Throughout this document, values are a machine-learned model's estimates of what the named functional would produce, not calculations or measurements. Some random noise has been added.

For a system consisting of the Cu(001)/V-terminated V2AlC(0001) stack with 9.9 atoms of fluorine per square nanometre between the layers (remark: not checked against measurements), the ML-r²SCAN relaxed interfacial work of separation is about 0.46 J/m2.
The ML-r²SCAN result for the film-substrate work of separation (including relaxation, with the impurity remaining on the surface where it is more stable) of a layer of K(110) on a substrate of Hf-terminated HfB2(0001) with 13.6 silicon atoms per square nanometre sandwiched between them (remark: not checked against measurements) is about 1.1 J/m2.
What does ML-r²SCAN give for the relaxed film-substrate work of separation of Nb(110) on NaCl(110) with 3.8 atoms/nm² of oxygen where the two meet (remark: not checked against measurements)? 0.4 J/m2.
This section concerns PtSi(011) covered first with hydrogen at 5.1 atoms per nm² and then with TiN(001) (remark: this method has passed no lab check, and failed one on pairs that react), whose work of separation after relaxation in ML-r2SCAN+rVV10 is 0.7 J/m2.
According to ML-r²SCAN, the relaxed separation energy per unit area for the Ba(110)/Y-terminated YB2(11-21) interface after the addition of 5.8 atoms of chromium per square nanometre (remark: not checked against measurements) equals about 1.42 J/m2.
Evaluating the relaxed work of separation for In(101) bonded to TiSi(210) with 9.6e14 hydrogen atoms per square centimetre in between (remark: this method has passed no lab check, and failed one on pairs that react) with ML-r2SCAN+rVV10 gives 0.98 J/m2.
For the Sb(0001)/Ta-terminated Ta2N(0001) interface with 5.5e14 sulfur atoms per square centimetre (remark: this method has passed no lab check, and failed one on pairs that react), the ML-r2SCAN+rVV10 interfacial work of separation (both surfaces relaxed, impurity retained by the one that binds it more strongly) is 0.8 J/m2.
